Surrogate-model predictions

estimated HSE06 predicts that interstitial Co and the Y monovacancy on neighbouring sites in cubic Y2O3 [Ia-3] has a fixed-charge binding energy (q = -2) of 2.06 eV.
estimated HSE06 gives a complex of barium at a hafnium site and an extra, interstitial oxygen atom in monoclinic HfO2 (remark: shallow levels aren't counted) a thermodynamic -2/-4 level above the valence band of 2.95 eV.
estimated HSE06 gives substitutional Sn on the Al sublattice next to a F interstitial in θ-Al2O3 (remark: shallow levels aren't counted) a transition level above valence band (0/-2) of 5.57 eV.
ML-HSE06 gives the 1NN complex of Na occupying one Ga site with C at a site normally held by N in wurtzite GaN a binding energy of the -3 complex of -1.82 eV.
estimated HSE06 predicts that substitutional Li on the C sublattice diffusing with a C vacancy in the -3 charge state in SiC [P63mc] (4H) has an energy barrier for diffusion (excluding formation) of 3.97 eV.
ML-predicted HSE06 predicts that the Ba-on-Hf substitution in the first coordination shell of La substituting for Hf in Hf0.5Zr0.5O2 in hafnia's polar orthorhombic form, with Hf and Zr in alternate (001) planes has a binding energy associated with Ba_Hf(+1) + La_Hf(+1) → Ba_Hf–La_Hf(+2) of 0.16 eV.
estimated HSE06 gives the Na-on-Ga substitution adjacent to a single Ga vacancy in In0.5Ga0.5As, with In and Ga in alternate (001) planes (the real alloy is mostly random) a binding energy (positive if they attract) (between neutral defects) of 1.16 eV.
surrogate r2SCAN predicts that vacancy-assisted N on Si sites (with V_Si), q = -2 in Si [Fd-3m] (diamond-cubic) has a kinetic barrier to long-range diffusion of 2.11 eV.
ML-predicted HSE06 predicts that an extra, interstitial Mn atom beside a Si_Ge substitution in diamond-cubic Ge (remark: shallow levels aren't counted) has a +1/0 level, VBM-referenced of 0.6 eV.
estimated HSE06 gives W migration by the vacancy mechanism in Ga2O3 [C2/m] (β-phase, on Ga's site, paired with a vacancy of Ga, charge -3) a migration energy of 2.7 eV.
ML-predicted HSE06 gives F on O's site next to Nb on Si's site in quartz (SiO2) [P3221] an energy gain upon F_O(0) + Nb_Si(0) → F_O–Nb_Si(0) of 2.3 eV.
ML-estimated HSE06 predicts that the Cl_O substitutional defect next to C substituting for Zn in wurtzite ZnO has a binding energy at E_F = the conduction band's bottom of 1 eV.
ML-HSE06 predicts that substitutional Hf on the Zr site and Be at a site normally held by Zr side by side in baddeleyite (ZrO2) has a binding energy associated with Be_Zr(0) + Hf_Zr(0) → Be_Zr–Hf_Zr(0) of 0.09 eV.
surrogate HSE06 gives a nearest-neighbor pair of a Ni_i interstitial and O replacing a C atom in C [Fd-3m] (remark: shallow levels aren't counted) a thermodynamic 0/-1 level above the valence band of 3.43 eV.
estimated r2SCAN gives Co in interstitial configuration in the 0 charge state in ZnS [F-43m] (zinc-blende) an activation energy for migration of 0.46 eV.
ML-estimated HSE06 gives a nearest-neighbor pair of a vacant B site and Mo at a B site in bulk hexagonal BN a binding energy for Mo_B(0) + v_B(-2) → Mo_B–v_B(-2) of 3.51 eV.
ML-estimated HSE06 gives a N vacancy paired with a missing N atom in wurtzite AlN [P63mc] a binding energy of the complex formed via v_N(+2) + v_N(+2) → v_N–v_N(+4) of -1.09 eV.
ML-predicted HSE06 gives P on O's site next to interstitial N in rutile GeO2 [P42/mnm] a binding energy for all-neutral constituents of 1.48 eV.
ML-predicted HSE06 gives a Sc_Zn substitution next to the Zn vacancy in crystalline InGaZnO4, with Ga and Zn ordered in rows a reaction energy gain for Sc_Zn(+1) + v_Zn(0) → Sc_Zn–v_Zn(+1) of 0.3 eV.
ML-estimated HSE06 gives S substituting for W next to an extra, interstitial Cu atom in bulk 2H-WS2 a pair binding energy (S_W(-1) + Cu_i(0) → S_W–Cu_i(-1)) of 1.52 eV.
estimated HSE06 gives a complex of a P atom occupying a Si site and a Be atom at an interstitial site in β-Si3N4 a binding energy (positive if they attract) (P_Si(-3) + Be_i(0) → P_Si–Be_i(-3)) of 2.32 eV.
ML-estimated HSE06 predicts that a nearest-neighbor pair of an extra, interstitial Cr atom and substitutional Cl on the S sublattice in 2H-MoS2 [P63/mmc] (remark: shallow levels aren't counted) has a E(+2/+1) − E_VBM of 0.39 eV.
ML-predicted r2SCAN predicts that interstitial S diffusion in SnO [P4/nmm] (tetragonal, charge -2) has an activation energy for migration of 0.45 eV.
ML-estimated HSE06 gives substitutional N on the O sublattice next to Ta replacing a Be atom in wurtzite BeO a reaction energy gain for N_O(-1) + Ta_Be(+3) → N_O–Ta_Be(+2) of 3.62 eV.
ML-HSE06 predicts that interstitial H next to interstitial vanadium (V, which isn't a vacancy) in cubic BAs [F-43m] has an Eb (> 0 is attractive) for Fermi level in the middle of the gap of 1.65 eV.
ML-estimated HSE06 predicts that Se occupying one O site next to Zn at a site normally held by Ti in tetragonal SrTiO3 [I4/mcm] has a neutral-state association energy of 1.83 eV.
ML-estimated HSE06 gives an extra, interstitial Cr atom beside a Cl atom occupying a Te site in cubic CdTe (remark: shallow levels aren't counted) a +3/+2 transition level relative to the CBM (downward) of 1.5 eV.
surrogate HSE06 gives a complex of Be on the Ga site and In in place of one Ga atom in zinc-blende GaAs a binding energy for E_F pinned at mid-gap of 0.02 eV.
ML-estimated r2SCAN gives interstitial F diffusion in TiO2 [I41/amd] (anatase, charge -1) a hopping barrier for long-range diffusion of 0.58 eV.
ML-HSE06 predicts that interstitially diffusing Ga [+1] in zinc-blende ZnTe has a hopping barrier for long-range diffusion of 1 eV.
ML-r2SCAN gives the +2 state of the S_Se-V_Se pair in zinc-blende ZnSe a migration barrier of 1.57 eV.
ML-predicted HSE06 predicts that the V_O-C_i complex in cubic Sc2O3 [Ia-3] has a complex binding energy, v_O(+2) + C_i(0) → v_O–C_i(+2) of 1.69 eV.